Estimates, from a fitted model

ML-estimated band gap E_g [eV]
Ru3Se11Y2Zr is 0.64
Ba4C6N6O7 is 4.87
Lu0.2Yb0.8VO4 is 3.72
La2Ga0.33Sb0.9Lu0.1S5 is 1.89
Nd4(SiO4)3 is 6.22
MnSO2 is 3.69
Ba3Pb2S7 is 1.83
CsPbBr0.7Cl2.3 is 2.79
BiN (bismuth nitride) is 0.41
BaYbCuS3 is 1.96
EuCrSiAg3S6 is 1.53
EuHCl3 is 3.55
Sm3SiTe4BrCl4 is 1.84
Y4Ga0.94In0.06SbS9 is 2.11
CsTmGeS4 (P212121) is 3.16
Cs2CdS2 is 3.54
ZnHg3(SI2)2 is 2.25
K6Sr3EuSn3O13 is 3.06
Li2TaI3O11 is 3.78
LiGa0.27In0.73Te2 is 1.77
RbMnZn0.44Mg2.56N3 (P21/c) is 1.78
Ag3SbS4 is 1.47
Cu0.75Co2.25TeO6 is 2.13
RbY0.1Ce0.9S2 is 2.55